formula	space group	system	theory	result
tetragonal TiCu2P	I41/amd	Cu_Ti–Ti_Cu double antisite, charge: 0	ML-DFT (r2SCAN)	energy to exchange two nearby atoms 2.3 eV
hexagonal YNi2Ag3	P6/mmm	-	ML-DFT (r2SCAN)	plasma frequency 4.2 eV